Estimates for ideal, clean interfaces

Within surrogate r²SCAN+rVV10, P4/mmm FePd(101) on P42/mnm GeO2(100) (remark: this method failed a lab check: work of separation) is found to have an interface separation energy of 1.1 J/m^2.
Within surrogate r²SCAN+rVV10, P63/mmc Sm(0001) on Fm-3m Ir(111) is found to have an interface separation energy of 4.4 J/m^2.
Chevrel-phase Mo3Te4(10-11)/hexagonal WC(10-10) was studied in surrogate r²SCAN+rVV10, where its interface separation energy equals 1.1 J/m^2.
the interface between Sc(0001) and W-ended CuAl2-type W2B(001) was studied in surrogate r²SCAN+rVV10 (remark: this method has passed no lab check, and failed one on pairs that react), where its work of interfacial separation per unit area equals 4.5 J/m^2.
bcc Ta(110)/fcc Al(111) was studied in surrogate r²SCAN+rVV10, where its interface separation energy equals 3.9 J/m^2.
Within surrogate r²SCAN+rVV10, Al3Sc(111) on TaN-ended Ta2N(10−11) (ε-Fe2N structure) (remark: this method has passed no lab check, and failed one on pairs that react) is found to have a work of interfacial separation per unit area of 2.5 J/m^2.
cubic V3Si(110)/α-MoGe2(001) was studied in surrogate r²SCAN+rVV10, where its interface separation energy equals 4.7 J/m^2.
hexagonal LaCu2(10-11)/cubic NaBr(100) was studied in surrogate r²SCAN+rVV10 (remark: this method failed a lab check: work of separation), where its interface separation energy equals 0.5 J/m^2.